| Compound | Space group | Case | Functional | Remark | Result |
|---|---|---|---|---|---|
| WMo2Te6 | Cmcm | (0 0 1) face | ML-RPBE | - | adsorption energy of N by RPBE 2.12 eV |
| Ca7NiSi16 | Fm-3m | silicon diffusing interstitially, path: the easiest | ML-r2SCAN on a learned potential's paths | - | migration barrier 0.83 eV |
| KRh3Se7 | C2/m | (0 0 1) face | ML-DFT (r2SCAN) | - | ionization energy 3.21 eV |
| SrMn(SO3)2 | Pnnm | - | ML-r2SCAN+U and HSE06 | - | static dielectric constant 7.9 |
| AgC2N3 | P-1 | - | ML-r2SCAN+rVV10 | without LO-TO splitting | highest zone-center phonon 2374 cm⁻¹ |
| melt-quenched amorphous Se0.53As0.25Te0.16Ge0.06 | - | - | an ML model of a learned potential | - | density 4.46 g/cm³ |
| Ba4N2IF | R-3m | - | ML-DFT (r2SCAN) | - | hole mass 2.56 m_e |
| chalcopyrite ZnGeN2 | - | neutral Va_N defect, N-rich | ML-DFT (r2SCAN) | - | formation energy 2.97 eV |
| Gd2BeSiO6 | R-3 | - | ML-hybrid DFT (HSE06) | - | electronic permittivity 4.04 |
| Fe3Ni9Sb6Pt34 | P6/mmm | - | ML-DFT (r2SCAN) | - | bulk modulus 211 GPa |
| Na4Y2Cr4Sn2S15 | Pm | - | ML-DFT (r2SCAN) | - | electron effective mass 0.97 electron masses |
| ScAl12Cd2Ge30Ir5 | P4/mmm | - | ML-DFT (r2SCAN) | - | plasma frequency 2.49 eV |
| Mo15N16 | Cm | (0 0 1) face | ML-DFT (r2SCAN) | - | work function 4.68 eV |
| SnTi2O6 | Pnma | - | ML-hybrid DFT (HSE06) | - | static dielectric constant 40.2 |
| Cs2PdSb2 | Cmcm | - | ML-r2SCAN+rVV10 | - | hole mass 1.78 m_e |
| W(110) on O-ended PtCoO2(0001) (delafossite structure) | - | - | ML-r2SCAN+rVV10 | this method failed a lab check | work of separation 4.54 J/m² |